# Properties predicted by machine learning for real and hypothetical materials

[ML-r²SCAN+U] copper titanate (space group R-3): estimated band gap = 1.79 eV
[ML-r²SCAN+rVV10] KRbSr3Br8 (space group Cm): estimated band gap = 4.99 eV
[ML-r²SCAN+rVV10] (C2H6)(CH4)(PBrF2)·2HF (space group P1): estimated band gap = 5.67 eV
[ML-DFT-r2SCAN] Nb4WRh (space group P2/m): estimated band gap = 0.00 eV
[ML-DFT-r2SCAN] Y4AuC2Sb (space group P-6m2): estimated band gap = 0.00 eV
[ML-r²SCAN+U] Sr2VO4 (space group I4/mmm): estimated band gap = 0.79 eV
[ML-DFT-r2SCAN] CaTi2Pt3 (space group R-3m): estimated band gap = 0.00 eV
[ML-DFT-r2SCAN] Ba4RhAu (space group I4/mcm): estimated band gap = 0.00 eV